Estimates, from a fitted model

compound | ML-estimated Debye temperature [K]
Ru17Se15 310
Ce$_{15}$GdGaCuRh$_{12}$ 160
Ti(CrO$_{4}$)$_{2}$ 380
SrMg$_{3}$Pt 250
NaAl$_{0.985}$Ga$_{0.015}$Sn 240
LuMnZn (Pnma, orthorhombic) 260
Yb$_{2}$GdVO$_{7}$ 400
Li₃CePb 230
Nb14AuS2 310
Ga$_{0.92}$Al$_{0.08}$As 340
CeHGe$_{3}$ 280
Hf$_{0.5}$Zr$_{0.5}$Zn$_{2}$ 310
Zr$_{0.92}$Er$_{0.08}$Nb (Im$\bar{3}$m, cubic) 210
NiGeO 380
SrCu$_{2}$As$_{1.78}$Sb$_{0.22}$ 240
Zr$_{2}$GeRe 310
Fe$_{0.14}$Pd$_{0.86}$ 300
PrSn4Yb 200
BaPtSn 190
CeB$_{2}$Os$_{3}$ 330
Cd3As0.3P1.7 220
KBaF₃ 280
YCdSi$_{4}$ 380
SrNdNi$_{4}$C$_{6}$O$_{22}$ 420
PrTiAu 180
PrB$_{2}$Pd$_{2}$C 380
CaGa2Te2 220
Sr$_{5}$Re$_{3}$O$_{16}$ 320
La$_{5}$Ga$_{2}$Sb$_{6}$ 230
Sn$_{2}$PdNi 260
La$_{2}$ScGe 210
RuS$_{3}$ (Pm$\bar{3}$m, cubic) 420